Neural-network predictions for possibly hypothetical materials (not simulated directly)

We ran ML-r2SCAN meta-GGA on Zr2Y2N3 (C2/m) and found that its luminous transmittance of a 10 nm thick film is 38.8 %. We ran ML-r2SCAN meta-GGA on Fe9Zn18Eu5Yb10O21 (Pmmn) and found that its luminous transmittance of a 10 nm thick film is 44.6 %. We ran ML-r2SCAN meta-GGA on FeHf12La4 (Im-3m) and found that its luminous transmittance of a 10 nm thick film is 21.7 %. When LaYAl8Ni6Ge2 (R3m) is calculated with ML-r2SCAN meta-GGA, the luminous transmittance of a 10 nm thick film is 27.5 %. When Ta4Si4Ni13 (Cmcm) is calculated with ML-r2SCAN meta-GGA, the luminous transmittance of a 10 nm thick film is 19.5 %. When VY2Cr (F-43m) is calculated with ML-r2SCAN meta-GGA, the luminous transmittance of a 10 nm thick film is 28.5 %. When Tb5As (Cmmm) is calculated with ML-r2SCAN meta-GGA, the luminous transmittance of a 10 nm thick film is 29.4 %. When CaSr2Rh (P63/mmc) is calculated with ML-r2SCAN meta-GGA, the luminous transmittance of a 10 nm thick film is 42.4 %. When HfPt2Ge (Fm-3m) is calculated with ML-r2SCAN meta-GGA, the luminous transmittance of a 10 nm thick film is 28.7 %. We ran ML-r2SCAN meta-GGA on Sr2Ge5Ga3 (P-4m2) and found that its luminous transmittance of a 10 nm thick film is 19.1 %. We ran ML-r2SCAN meta-GGA on Pt2Fe4Ca3 (P4/mmm) and found that its luminous transmittance of a 10 nm thick film is 31.0 %. We ran ML-r2SCAN+rVV10 on HfY3As4 (Cmmm) and found that its luminous transmittance of a 10 nm thick film is 38.6 %. We ran ML-r2SCAN meta-GGA on Ir2Co3Ca2B4 (Fmmm) and found that its luminous transmittance of a 10 nm thick film is 27.6 %. When Rh4PdGaScMg (P3m1) is calculated with ML-r2SCAN meta-GGA, the luminous transmittance of a 10 nm thick film is 21.4 %. We ran ML-r2SCAN meta-GGA on VZr3Ca8Na24 (P4/mmm) and found that its luminous transmittance of a 10 nm thick film is 58.3 %. We ran ML-r2SCAN meta-GGA on Rh2ZnIn2 (P4/mbm) and found that its luminous transmittance of a 10 nm thick film is 35.7 %. When La3MgPt8 (R3m) is calculated with ML-r2SCAN meta-GGA, the luminous transmittance of a 10 nm thick film is 21.2 %. We ran ML-r2SCAN meta-GGA on Ru2Rh2Y (P4/mbm) and found that its luminous transmittance of a 10 nm thick film is 13.5 %. We ran ML-r2SCAN meta-GGA on Pt3Y (Pm-3m) and found that its luminous transmittance of a 10 nm thick film is 14.6 %. We ran ML-r2SCAN meta-GGA on Sn4La2Sr3 (C2/m) and found that its luminous transmittance of a 10 nm thick film is 26.2 %. We ran ML-r2SCAN meta-GGA on InIr2Y2 (P4/mbm) and found that its luminous transmittance of a 10 nm thick film is 22.8 %. We ran ML-r2SCAN meta-GGA on Ni3GaZn4La2 (P-4m2) and found that its luminous transmittance of a 10 nm thick film is 25.2 %. We ran ML-r2SCAN meta-GGA on InAgSrGe2 (I-4m2) and found that its luminous transmittance of a 10 nm thick film is 20.9 %. When PdBi3La5S7 (I4/mmm) is calculated with ML-r2SCAN+rVV10, the luminous transmittance of a 10 nm thick film is 65.4 %.